BeCl2 (beryllium chloride) [I4122] / ML-hybrid DFT (HSE06) / electronic contribution to the dielectric constant: 2.53
BiV3O9 [C2/c] / ML-hybrid DFT (HSE06) / electronic contribution to the dielectric constant: 4.00